Estimates, from a fitted model

# ML-estimated Debye temperature [kelvins]; ML-estimated bulk modulus K [GPa]; ML-estimated volume per atom [Å³]; ML-estimated melting point [kelvin]; ML-estimated highest phonon frequency [cm⁻¹]
NbZnGa | 421 140 15.46 1601 281
ZrCa₄P₄ | 379 57 23.8 1846 369
Pt₄NiCo₃Sr₃O₁₂ | 314 140 12.61 1585 665
Yb₈Ge₃N₅ | 296 100 17.42 1770 473
Cu₀.₁₅Ag₀.₀₁₅Te₀.₇Au₀.₁₃₅ | 184 41 26.9 818 172
SnTaNi₂ | 216 170 14.46 1702 197
Nb₀.₃₈Ru₁.₆₂ | 431 280 14.39 2164 234
Al₂B₄Mo | 826 200 9.59 1933 862
Ti2NaO | 469 100 14.48 1680 481
NbRb₇P₄ | 158 18 35.3 1003 380
Ni₀.₆Co₀.₄Bi₂S₄ | 215 46 22.2 1044 335
Ir₀.₈₅Rh₀.₁₅ | 416 330 14.05 2462 212
TbSi₂Co₃ | 527 170 13.78 1845 437
V₀.₅₁Nb₀.₄₉ | 297 160 16.07 2159 264
Y₆Ni₆N | 289 100 18.55 1349 366
CuZnSc | 352 100 16.37 1223 257
Pd₂AuAs₂ [I4/mmm, no. 139] | 201 120 16.79 1017 234
In₃Cs₆Sb₄Cl₂₇ | 138 12 32.2 627 320
AlCMo | 564 200 12.10 2098 700
Tl₂MnH₂ClF₅ [Cmcm, no. 63] | 183 30 16.10 614 1453
AlBiF6 | 299 20 13.50 904 627
AlMn₂ | 576 150 12.41 1540 355
Ag₂GaPr | 180 74 20.7 1231 159
C15b Ni₄LuMg | 342 140 14.00 1538 326
Ba2Rh15O15 | 385 210 11.87 1577 577
Gd3Bi4Ni3 | 210 76 22.7 1436 192
HfNbTiSeZr | 274 120 19.18 1880 293
Lu0.64Sc0.36MnSi | 370 110 16.95 1748 366
La3Cu3In | 198 51 24.5 997 163
GdP₃Ru₅ | 367 200 14.56 1914 444
Ir₂P₂Cl | 309 150 16.66 1452 544
ZrSbPt | 235 140 19.43 1778 218